A fitted model's guesses (not simulated directly).

When Y₂IrAl₄B₂ (I4/mmm) is calculated with ML-DFT-r2SCAN, the imaginary part of the interband dielectric function at 1.25 eV is 18.7. We ran ML-DFT-r2SCAN on LaCu₉Sc₂ (P4/mmm) and found that its longitudinal wave speed cL is 4.45 km s⁻¹. When Cr₄GaSn (Pmc2₁) is calculated with ML-DFT-r2SCAN, the imaginary part of the interband dielectric function at 5 eV is 10.3. When Zn2Ni3O8 (P1) is calculated with ML-r2SCAN+U, the lattice vibrational free energy at 600 K is -16 meV atom⁻¹.